Estimated by a model fitted to DFT

ML-DFT-HSE06 gives interstitial Mn next to interstitial N in monoclinic HfO2 [P21/c] (remark: shallow levels aren't counted) a transition level (3-/4-) above E_v of 5.1 eV.
ML-DFT-HSE06 gives the Y–P complex (Y_Hf–P_O) in HZO [Pc] (long-range-ordered alloy) (remark: shallow levels aren't counted) a transition level (0/2-) above E_v of 2.89 eV.
ML-DFT-r2SCAN predicts that N migration by the vacancy mechanism in SiC [F-43m] (3C, on C's site, paired with a vacancy of C, charge 0) has a migration barrier of 3.84 eV.
ML-predicted DFT-HSE06 predicts that Ga on Zr's site next to In on Zr's site in monoclinic ZrO2 [P21/c] has a pairing energy (positive means attraction) for E_F at the CBM of -0.02 eV.